Estimated by a model fitted to DFT

Compound  Functional  Remark  Result
Ta(111)/ZnSe(111)B interface  ML-r2SCAN+rVV10  this method failed a lab check: work of separation  work per unit area to separate the interface into two free surfaces 2.4 J/m^2
Fm-3m TaN(100) on Fm-3m Mg2Si(111)  ML-r2SCAN+rVV10  this method failed a lab check: work of separation  work per unit area to separate the interface into two free surfaces 1 J/m^2
Sb2Te(0001)/Fe2O3(0001) interface  ML-r2SCAN+rVV10  this method failed a lab check: work of separation  work per unit area to separate the interface into two free surfaces 0.7 J/m^2
NbIr3(111)/NbRh3(110) interface  ML-r2SCAN+rVV10  -  work per unit area to separate the interface into two free surfaces 4.6 J/m^2
WO3(010)–Pt3Sn(111) interface  ML-r2SCAN+rVV10  this method failed a lab check: a work of adhesion's change between two substrates  reversible work per unit area to separate the interface into two free surfaces 0.6 J/m^2
Nb3Pt(110)/LiB3O5(100) interface  ML-r2SCAN+rVV10  this method failed a lab check: work of separation  work per unit area to separate the interface into two free surfaces 1.6 J/m^2
Hf3Te2(001)/Fe4N(100) interface  ML-r2SCAN+rVV10  -  work per unit area to separate the interface into two free surfaces 2 J/m^2
hexagonal Co(10-11)/MgTe2O5(010) interface  ML-r2SCAN+rVV10  this method failed a lab check: work of separation  work per unit area to separate the interface into two free surfaces 1.2 J/m^2
Tm2O2S(0001)/SrMg2Bi2(0001) interface  ML-r2SCAN+rVV10  -  work per unit area to separate the interface into two free surfaces 1 J/m^2
Pnma ZrPtGe(001) on I4/mmm MoSi2(110)  ML-r2SCAN+rVV10  -  work per unit area to separate the interface into two free surfaces 3.5 J/m^2
RhSi(110)/BAs(110) interface  ML-r2SCAN+rVV10  this method failed a lab check: work of separation  work per unit area to separate the interface into two free surfaces 2.1 J/m^2
I4/m Zr5Te4(110) on Fm-3m Li3Sb(110)  ML-r2SCAN+rVV10  this method failed a lab check: work of separation  work per unit area to separate the interface into two free surfaces 0.7 J/m^2
I41/amd ScPO4(110) on R-3m LiCoO2(0001)  ML-r2SCAN+rVV10  -  work per unit area to separate the interface into two free surfaces 0.9 J/m^2
Ti(0001)/Sc2O2S(0001) interface  ML-r2SCAN+rVV10  this method failed a lab check: work of separation  work per unit area to separate the interface into two free surfaces 2.3 J/m^2
Cu3TaSe4(100)/BaWO4(001) interface  ML-r2SCAN+rVV10  -  work per unit area to separate the interface into two free surfaces 0.7 J/m^2
P4/mmm CoPt(001) on I4/mcm Nb5Ge3(211)  ML-r2SCAN+rVV10  -  work per unit area to separate the interface into two free surfaces 4.5 J/m^2
Ti6O(0001)/HfSi2(010) interface  ML-r2SCAN+rVV10  -  work per unit area to separate the interface into two free surfaces 5.2 J/m^2
Fd-3m LaNi2(111) on Pm-3m LaZn(100)  ML-r2SCAN+rVV10  -  work per unit area to separate the interface into two free surfaces 2.4 J/m^2
YCu5(0001)/TiGe2(001) interface  ML-r2SCAN+rVV10  -  work per unit area to separate the interface into two free surfaces 3.2 J/m^2
P6/mmm CoSn(20-21) on I-42d CuInS2(101)  ML-r2SCAN+rVV10  this method failed a lab check: work of separation  work per unit area to separate the interface into two free surfaces 1.3 J/m^2
Er(10-10)/Ti3B4(001) interface  ML-r2SCAN+rVV10  -  work per unit area to separate the interface into two free surfaces 2.6 J/m^2
Pt2Ge(10-11)/RuAl2(111) interface  ML-r2SCAN+rVV10  this method failed a lab check: work of separation  work per unit area to separate the interface into two free surfaces 3.6 J/m^2
TiGa3(112)/LaRu2(110) interface  ML-r2SCAN+rVV10  -  work per unit area to separate the interface into two free surfaces 3.3 J/m^2
P63/mmc Mg(0001) on F-43m ZnSe(111)B  ML-r2SCAN+rVV10  this method failed a lab check: work of separation  work per unit area to separate the interface into two free surfaces 1 J/m^2
LiCl(100)/HfO2(001) [Pbca] interface  ML-r2SCAN+rVV10  -  work per unit area to separate the interface into two free surfaces 0.9 J/m^2
Pnma FeB(110) on Fm-3m Cs2PbCl6(110)  ML-r2SCAN+rVV10  this method failed a lab check: work of separation  work per unit area to separate the interface into two free surfaces 0.9 J/m^2
LaScO3(001)–Ga(010) interface  ML-r2SCAN+rVV10  this method failed a lab check: a work of adhesion's change between two substrates  reversible work per unit area to separate the interface into two free surfaces 1.1 J/m^2
hexagonal Co(0001)/MoSi2(001) interface  ML-r2SCAN+rVV10  -  work per unit area to separate the interface into two free surfaces 3.9 J/m^2
RuP2(001)/KBr(110) interface  ML-r2SCAN+rVV10  -  work per unit area to separate the interface into two free surfaces 0.5 J/m^2
TbMg(110)/PdS(110) interface  ML-r2SCAN+rVV10  this method failed a lab check: work of separation  work per unit area to separate the interface into two free surfaces 3.1 J/m^2
TiGe2(111)/Cu2CdSiS4(010) interface  ML-r2SCAN+rVV10  this method failed a lab check: work of separation  work per unit area to separate the interface into two free surfaces 0.7 J/m^2
Pt2Si(100)/V3Ge(110) interface  ML-r2SCAN+rVV10  -  work per unit area to separate the interface into two free surfaces 4.7 J/m^2